Predictions of a model fitted to DFT for real and hypothetical materials

Crystal, Symmetry, Case, Theory, Remark, Result
amorphous As71Hf29 oxide, -, -, ML-r²SCAN, a learned potential made the glass, static dielectric constant 9.8
Ta3W14In2Se, Amm2, (140) surface, ML-r2SCAN+rVV10, -, surface energy 2.53 J/m2
Ga3AsSe3, R3m, (11-20) surface, ML-r2SCAN+rVV10, -, ionization potential 5.69 eV
Sr7Mn3Co28Si15, P-6, -, ML-r²SCAN, -, estimated band gap 0.00 eV
body-centered cubic niobium, -, iron dissolved at low concentration, ML-r²SCAN, -, heat of solution from its element 0.38 eV
KH, P63/mmc, -, ML-r²SCAN, -, bulk modulus 14.4 GPa
In0.25Ga0.75Sb/In0.375Al0.625As on GaAs(001), -, -, ML-HSE06 + spin-orbit coupling, this method failed a lab check, hole barrier from the first layer into the second 1.46 eV
Ni2ZrO4, P21/c, -, ML-r2SCAN+U, -, hole mass 3.7 m_e
K2ZnH2F2, I4/mmm, -, ML-HSE06, -, estimated band gap 4.40 eV
Ca3Gd2CuSe2O11, P21/c, -, ML-r²SCAN, -, bulk modulus 108 GPa
TiPd2, I4/mmm, -, ML-r²SCAN, -, plasma frequency 4.33 eV
Ba9Mg3Mn4Te16, P21, -, ML-r2SCAN+rVV10, -, formation energy -1.53 eV/atom
MgBr2 (0001) grown on CdP2 (100), -, -, ML-r2SCAN+rVV10 with HSE06 band edges, -, valence offset (film less substrate) -3.32 eV
SrMg8Cd3S12, P4/nmm, -, ML-r2SCAN+rVV10, -, hole mass 1.04 m_e
melt-quenched amorphous Al33Ti5.8O61.2, -, -, ML-r2SCAN+rVV10, a learned potential made the glass, Young's modulus 158 GPa
MgCoSi, Amm2, -, ML-PBEsol, -, formation energy -0.41 eV/atom
Zr2Cu2Ba, P42/mnm, -, ML-r²SCAN, -, shear modulus 23.2 GPa
fluorine in rhodium at 700 K, -, -, ML-r²SCAN, -, free energy of segregation to grain boundaries -1.36 eV
1L PtTe2 contacted by TaSe2, -, -, ML-r2SCAN+rVV10, -, unrelaxed work of separation 0.34 J/m²
K2AgP4, P21/c, (10-1) surface, ML-r²SCAN, -, ionization potential 3.08 eV
Sr2SnS4 (100) grown on hexagonal BN (0001), -, -, ML-r2SCAN+rVV10 with HSE06 band edges, -, valence offset (film less substrate) 1.32 eV
Mn3IrSi, C2/m, -, ML-PBEsol, -, shear modulus 110 GPa
amorphous Hf54Zr33Bi13 oxide, -, -, ML-r2SCAN with HSE06's shift, a learned potential made the glass; this method failed a lab check, estimated Tauc gap 4.46 eV
CeFe4P12, Im-3, "Si on P's site, in the growth that favours it most", ML-r2SCAN with HSE06 band edges, further charges may be stable, formation energy with Fermi level in mid gap 0.68 eV
ZnGa4As4S, R3m, Li on Zn's site, ML-r2SCAN with HSE06 band edges, further charges may be stable, transition level above valence band (0/-1) 0.03 eV
melt-quenched amorphous AlGeTe (atomic ratio Al:Ge:Te = 32:33:35), -, -, ML-r²SCAN, a learned potential made the glass, static dielectric constant 17.1
LaHoTl2TeO8, Pc, -, ML-r²SCAN, -, shear modulus 45.8 GPa
CaSb2 (calcium diantimonide), P21/m, (001) facet, ML-r2SCAN+rVV10, -, work function 3.30 eV
Co5GaO8, R-3m, -, ML-r2SCAN+U, -, formation energy -1.41 eV/atom
HfSn4PdO12, R32, -, ML-HSE06, -, electronic permittivity 4.66
Cr2Ni9As, P21/m, -, ML-r2SCAN+rVV10, -, shear modulus 88 GPa
CoSi (100) on top of Li3Sb (111), -, -, ML-r2SCAN+rVV10 with HSE06 band edges, this method failed a lab check, electron barrier 0.75 eV